These calculated values have been blurred a little, so none is exact

CuAu-type InGaAs2, Si on the Ga site paired with the Ga vacancy, an ordered alloy | approximate HSE06 (remark: Si_Ga–v_Ga can rearrange into a lower defect; v_Ga can rearrange into a lower defect) | binding energy evaluated at the valence band's top 0.45 eV
baddeleyite-type HfO2, Ti_Hf-V_O pair | approximate HSE06 | pair binding energy at total charge +1 0.96 eV
monoclinic ZrO2, Hf substituting for Zr in the first coordination shell of Ge on the Zr sublattice | approximate HSE06 | complex binding energy, Ge_Zr(0) + Hf_Zr(0) → Ge_Zr–Hf_Zr(0) 0.24 eV
monoclinic Ga2O3, S_O-V_Ga complex | approximate HSE06 (remark: S_O–v_Ga can rearrange into a lower defect; v_Ga can rearrange into a lower defect) | pair binding energy at total charge 0 4.06 eV
germanium, extra H atom between lattice sites with As on the Ge sublattice as its nearest neighbour | approximate HSE06 | binding energy (positive if they attract) (Fermi level at the conduction band's bottom) 1.08 eV
zinc-blende AlAs (F-43m), C_As substitution paired with a vacancy on the aluminum site | approximate HSE06 (remark: C_As–v_Al can rearrange into a lower defect; v_Al can rearrange into a lower defect) | defect-pair binding energy for C_As(-1) + v_Al(-1) → C_As–v_Al(-2) 0.22 eV
wurtzite GaN, P on the N sublattice with Sn substituting for Ga as its nearest neighbour | approximate HSE06 | binding energy (Fermi level at mid-gap) -0.24 eV
diamond cubic Si, nearest-neighbour pair of As at a site normally held by Si and C occupying one Si site | approximate HSE06 | association energy for As_Si(+1) + C_Si(0) → As_Si–C_Si(+1) -0.94 eV
HfZrO4 (Pc), substitutional Sc on the Hf sublattice next to an Y atom occupying a Zr site, an ordered alloy | approximate HSE06 | binding energy (positive if they attract) (Sc_Hf(-1) + Y_Zr(-1) → Sc_Hf–Y_Zr(-2)) -0.23 eV
wurtzite ZnO (P63mc), H_i interstitial beside an Ag atom occupying a Zn site | approximate HSE06 | binding energy (positive if they attract) (Ag_Zn(0) + H_i(+1) → Ag_Zn–H_i(+1)) 1.12 eV
diamond, complex of As substituting for C and S in place of one C atom | approximate HSE06 (remark: As_C–S_C(0) has rearranged away from the named sites; the host may rearrange around As_C–S_C(0)) | charge-conserving binding energy for As_C(0) + S_C(0) → As_C–S_C(0) 2.95 eV
alpha-SnO (P4/nmm), interstitial hydrogen beside yttrium in place of one tin atom | approximate HSE06 | energy gain upon Y_Sn(+1) + H_i(+1) + 2 e⁻ → Y_Sn–H_i(0) 1.71 eV
wurtzite AlN (P63mc), Ga on the Al sublattice next to substitutional Y on the Al site | approximate HSE06 | complex binding energy for total charge +1 -0.16 eV
α-quartz SiO2, B_Si substitution paired with substitutional Ge on the Si sublattice | approximate HSE06 | binding energy of the neutral pair 0.52 eV
bixbyite In2O3, complex of the N-on-O substitution and one Zn atom in place of a host In atom at nearest-neighbour separation | approximate HSE06 | complex binding energy with E_F at mid-gap 2.58 eV
beta-Si3N4, B on Si's site next to Mg on Si's site | approximate HSE06 | binding energy of the complex formed via B_Si(-1) + Mg_Si(-2) → B_Si–Mg_Si(-3) -0.81 eV